None of the values below was calculated or measured; each is a machine-learned estimate of what the named method would yield. Some random noise has been added.

System: SiGe (F-43m) containing an extra Na atom between lattice sites and a vacancy left by a missing Ge atom as nearest neighbours; functional: ML-predicted HSE06; neutral-pair binding energy: 1.0 eV.
System: a substitutional Zr atom and an interstitial Ti atom side by side in Ge (remark: all defects neutral); functional: ML-predicted HSE06; pair binding energy: 1.82 eV.
Estimated neutral-state binding energy for the nearest-neighbour configuration of Au at a site normally held by Si and an extra F atom between lattice sites in SiGe, ordered as zinc blende (the real alloy is random) (ML-predicted HSE06): about 0.6 eV.
The interstitial-to-cluster binding energy obtained with ML-predicted HSE06 for interstitial C added to a cluster of four Si substituted next to a vacancy in Ge (remark: all defects neutral) is 5.5 eV.
ML-predicted HSE06 | La at a site normally held by Si directly beside the Ni_Si substitutional defect in Si (Fd-3m) | pairing energy (isolated neutral defects minus neutral pair, positive if bound) | 2.2 eV
With the ML-predicted HSE06 functional, the pairing energy (isolated neutral defects minus neutral pair, positive if bound) for the Sb-on-Si substitution with an interstitial Na atom as its nearest neighbour in Si (Fd-3m) works out to 0.25 eV.
The ML-predicted HSE06 sequential binding energy (energy with which the preformed neutral cluster holds one further neutral interstitial) for the complex formed when a single S interstitial joins a complex of one vacancy and two N on adjoining lattice sites in germanium is about 3.76 eV.
Question: For the nearest-neighbour configuration of an extra Cu atom between lattice sites and one Sc atom in an interstitial position in silicon, what is the defect binding energy (pair and separate parts all uncharged, positive means bound) in ML-predicted HSE06? Answer: 0.9 eV.
The short answer is that the ML-predicted HSE06 complex binding energy (sum of the two neutral formation energies minus that of the neutral pair) for F substituting for Si paired with Mg on a host lattice site at nearest-neighbour distance in silicon is 3.3 eV.
The ML-predicted HSE06 neutral-pair binding energy for a complex of a single Mn interstitial and S on a host lattice site at nearest-neighbour separation in silicon is about 1.23 eV.
Going by ML-predicted HSE06, the pair binding energy (energy of the isolated neutral defects minus that of the neutral pair) for an interstitial Sc atom directly beside Cd occupying one Si site in SiGe, ordered as zinc blende (the real alloy is random) should be 2.2 eV.
The defect-pair binding energy that ML-predicted HSE06 assigns to an interstitial B atom immediately neighbouring substitutional Pt on the Si site in silicon (remark: all defects neutral) is 1.87 eV.
